# Predictions of a model fitted to DFT for real and hypothetical materials (not simulated directly)

Ag2In8Sb (P4/mmm); ML-r2SCAN; resistivity–mean free path product along the best axis 11.5 ×10⁻¹⁶ Ω m²
tetragonal B2 La2 Ni2 Sb3 Y1 (I4/mmm, no. 139); ML-r2SCAN; resistivity–mean free path product along the best axis 18.4 ×10⁻¹⁶ Ω m²